At the ML-r2SCAN+rVV10 level, ordered BaBr₀.₅Cl₁.₅ [P4̄m2] shows a Debye temperature θD of 194 K.

At the ML-r2SCAN meta-GGA level, Nb4P3 [Cmcm] shows a Debye temperature θD of 505 K.

According to ML-r2SCAN meta-GGA, Th₂P₃S [Pmma] has a Debye temperature θD of 327 K.

At the ML-r2SCAN meta-GGA level, GdK₃F₆ [P2₁/c] shows a Debye temperature θD of 249 K.

According to ML-r2SCAN meta-GGA, PtNbTi₂ [Cmcm] has a Debye temperature θD of 365 K.

According to ML-r2SCAN+U, VZnBaF₇ [P2₁/c] has a Debye temperature θD of 342 K.

At the ML-r2SCAN+U level, Ca8Pa2TiMnCo2O20 [P-1] shows a Debye temperature θD of 518 K.

At the ML-r2SCAN meta-GGA level, Nb4Po3 [Cmcm] shows a Debye temperature θD of 185 K.